Surrogate-model predictions

| Compound | Space group | Case | Functional | Result |
|---|---|---|---|---|
| 4H-SiC | - | single F interstitial and one Cr atom in an interstitial position on neighbouring sites | surrogate HSE06 | equilibrium binding energy at the conduction band's bottom 0.46 eV |
| HfZrO4 | Pc | Re on Hf's site next to Zn on Hf's site, an ordered alloy | surrogate HSE06 | binding energy (positive if they attract) (Re_Hf(+3) + Zn_Hf(-2) → Re_Hf–Zn_Hf(+1)) 1.37 eV |